Estimates, from a fitted model

For each compound: ML-estimated longitudinal speed of sound [km·s⁻¹]; ML-estimated atomic volume Ω [Å³]; ML-estimated energy of formation [eV/at.]; ML-estimated Hill shear modulus [GPa]; ML-estimated thermal conductivity [W/(m K)]
Cr32Ir6S21 is 5.1 14.41 -0.58 56 3.25
Al₀.₀₆₇Ir₀.₆₀₃Se₂ is 3.83 20.8 -0.40 39.0 2.48
Gd₃B₅O₁₂ is 7.1 10.19 -3.26 88 6.4
Pmn2₁ Mo₀.₈₈W₀.₁₂Te₂ is 3.00 25.1 -0.27 22.3 8.7
K3Pb11 is 2.16 32.7 -0.19 9.2 19.5
RbSr4C2I2N5 is 3.68 23.9 -1.21 14.3 1.53
Ga₀.₁₄Ge₀.₈₆Se₃O₂ is 3.16 21.8 -0.68 13.8 1.71
P6̄ B₂Co₁₂P₇ is 6.8 10.61 -0.56 93 3.58